Surrogate-model predictions

monoclinic HfO2, Si at the Hf position paired with Ni at an interstitial site
functional: ML-estimated HSE06 hybrid DFT
pairing energy for (Si_Hf-Ni_i)[0] formed from Si_Hf[0] + Ni_i[0] (> 0 is attractive): 1.39 eV

α-Al2O3 (space group R-3c), C on O's site next to Li on Al's site
functional: ML-HSE06 hybrid DFT
pairing energy for Fermi energy at mid-gap (> 0 is attractive): -0.1 eV

low quartz (SiO2), Na at an interstitial site paired with Na at an interstitial site
functional: surrogate HSE06 hybrid DFT
pairing energy for Fermi energy at the valence band edge (> 0 is attractive): -1.08 eV

hafnon (HfSiO4), I at the O position paired with C at an interstitial site
functional: ML-HSE06 hybrid DFT
pairing energy for Fermi energy at the conduction band edge (> 0 is attractive): 0.33 eV

monoclinic ZrO2 (space group P21/c), Ti on Zr's site next to Ti on Zr's site
functional: ML-predicted HSE06 hybrid DFT
pairing energy for Fermi level at the host's own trapped hole's level (> 0 is attractive): -0.08 eV

4H-SiC, C self-interstitial paired with Li at an interstitial site
functional: ML-estimated HSE06 hybrid DFT
pairing energy for neutral defects (> 0 is attractive): 2.53 eV

2H-WS2, Nb at the W position paired with Te at the S position
functional: estimated HSE06 hybrid DFT
pairing energy for (Nb_W-Te_S)[−1] formed from Nb_W[−1] + Te_S[0] (> 0 is attractive): -0.03 eV

hexagonal La2O3 (space group P-3m1), Si at the O position paired with H at an interstitial site
functional: surrogate HSE06 hybrid DFT
pairing energy for (Si_O-H_i)[+1] formed from Si_O[0] + H_i[+1] (> 0 is attractive): 1.14 eV

β-Si3N4, Zn at the Si position paired with Li at an interstitial site
functional: ML-predicted HSE06 hybrid DFT
pairing energy for neutral defects (> 0 is attractive): 5.55 eV

3C-GaP, Zn at the Ga position paired with Zn at the Ga position
functional: estimated HSE06 hybrid DFT
pairing energy for neutral defects (> 0 is attractive): 0.04 eV

cubic In2O3, Y at the In position paired with K at an interstitial site
functional: estimated HSE06 hybrid DFT
pairing energy for (Y_In-K_i)[+1] formed from Y_In[0] + K_i[+1] (> 0 is attractive): 0.06 eV

wurtzite GaN, C at the Ga position paired with F at the N position
functional: ML-estimated HSE06 hybrid DFT
pairing energy for (C_Ga-F_N)[+3] formed from C_Ga[+1] + F_N[+2] (> 0 is attractive): 0.68 eV